Calculated results with some random noise added

approximate HSE06 predicts that the Ba_Hf-Ti_Hf complex in monoclinic HfO2 has an energy released by the reaction Ba_Hf(-2) + Ti_Hf(-1) → Ba_Hf–Ti_Hf(-3) of 0.29 eV.